Values estimated by a neural network for known or invented materials (not simulated directly).

Calculations on Al0.25Ga0.75As0.875Sb0.125/GaAs0.8125Sb0.1875 on AlAs(001) with ML-HSE06 + SOC (remark: this method failed a lab check) yield a conduction band discontinuity ΔE_c (positive if higher in GaAs0.8125Sb0.1875) of -0.2 eV.
With ML-r²SCAN, we obtain for BSbO4 [C222_1, No. 20] a G of 44 GPa.
With ML-r²SCAN, we obtain for the chromium–selenium anti-site defect pair in Cr3SeS3 [P2/m, No. 10] (charge: 0) an E_f (close antisite pair) of 5.4 eV.
Calculations on the NdCa3(111) surface [Pm-3m, No. 221] with ML-LDA yield a work function of 3.3 eV.
Calculations on monolayer PtTe2 on Co(0001) with ML-r2SCAN+rVV10 yield an unrelaxed W_sep of 1.5 J m-2.
With ML-r2SCAN+rVV10 with HSE06 band edges, we obtain for TiN(001) on SnO2(110) (rutile structure) a Schottky barrier to the conduction band of -0.6 eV.
With ML-r2SCAN+rVV10 with HSE06 band edges, we obtain for the Fm-3m SrTe (100)/Fm-3m SrTe (100) heterojunction, lattice match 2 a valence band discontinuity ΔE_v (positive if higher in the film) of 0.0 eV.
With ML-r²SCAN, we obtain for the TbScI4(110) surface [Cm, No. 8] a surface energy γ of 0.1 J m-2.